Estimates only: a machine-learned model predicted what each named method would give, and no value below is a calculation or measurement. Some random noise has been added.

Going by surrogate HSE06, the pair binding strength (energy by which the neutral pair lies below its separate neutral constituents) for substitutional Pt on the Al site and a single Zn interstitial side by side in α-Al2O3 should be 1.5 eV.
Surrogate HSE06 neutral binding energy (referenced to the two isolated neutral defects, positive if pairing is favoured) for a single W atom replacing Ge in the first coordination shell of the Sr_Si substitutional defect in SiGe, ordered as zinc blende (the real alloy is random): 2.5 eV.
In the surrogate r2SCAN+rVV10 description of Pd(111) in contact with TiN(110) (rock salt structure) across an interface containing 7.9e14 Cl atoms per square centimetre (remark: this method has passed no lab check, and failed one on pairs that react), the relaxed separation energy per unit area is 0.8 J/m².
Property: relaxed work of separation (impurity left on the energetically preferred surface); system: the Ta(110)/HfC(001) (rock salt structure) interface with N at a dose of 1.0e15 cm^-2 (remark: this method has passed no lab check, and failed one on pairs that react); surrogate r2SCAN+rVV10 value: 1.72 J/m2.
The surrogate HSE06 functional places the association energy (energy released on pairing, with all species neutral) for one C atom in an interstitial position directly beside a single Br atom replacing Si in silicon at 1.85 eV.
If you need the neutral-pair binding energy for Ga at a site normally held by Ge as a nearest neighbour of the Li_Ge substitutional defect in SiGe, surrogate HSE06 gives about 0.4 eV.
The surrogate r2SCAN prediction for the segregation energy per atom (most stable interface position minus a position inside the semiconductor) of W on Si(111) with As substituting for Si at the interface (remark: an idealized interface) is -0.7 eV.
In the case of the B_i defect attached to the dopant-decorated vacancy As2V in Ge (remark: all defects neutral), the stepwise interstitial binding energy from surrogate HSE06 is about 4.5 eV.
Within surrogate r2SCAN, the bulk-to-interface transfer energy (dopant energy at the best interface site minus that in the semiconductor) for vanadium at an interstitial site located at the Si(111)/TiPt3 (relaxed from COD 1539263) boundary (remark: an idealized interface) comes to -2.0 eV.
Density functional theory with surrogate r2SCAN puts the segregation energy per atom (most stable interface position minus a position inside the semiconductor) for an interstitial Ni atom at the junction of Na (bcc) and SiGe(110) (remark: an idealized interface) at about -1.3 eV.
For the pair dissociation energy (energy needed to split the neutral pair into isolated neutral defects) of a defect pair in Si with an interstitial N atom next to the Ba_Si substitutional defect, surrogate HSE06 yields 2.1 eV.
The table lists the surrogate r2SCAN interface segregation energy (referenced to the dopant inside the semiconductor, negative if the best interface site attracts it) for a single Na interstitial in the interfacial region of V/Si(110) (remark: an idealized interface) as -1.9 eV.
